LiIrCdH6 [F-43m] | ML-r2SCAN meta-GGA | valence-band hole effective mass 1.28 m0
Fr2PdP2 [Cmcm] | ML-r²SCAN+rVV10 | valence-band hole effective mass 0.98 m0
ordered Cs0.5Rb0.5GaSi [P2_1] | ML-r2SCAN meta-GGA | valence-band hole effective mass 0.61 m0
CeTh6HfO16 [F-43m] | ML-r2SCAN meta-GGA | valence-band hole effective mass 2.27 m0
C6H12Ga4O18P6 [P-1] | ML-r²SCAN+rVV10 | valence-band hole effective mass 10.0 m0
Rb2SnBr5Cl [I4mm] | ML-r²SCAN+rVV10 | valence-band hole effective mass 1.35 m0
CsNa2P [Pmmn] | ML-r²SCAN+rVV10 | valence-band hole effective mass 1.18 m0
HgSr3N2Br2 [Pmma] | ML-r²SCAN+rVV10, averaged at 300 K | direction-averaged hole mass 5.8 m0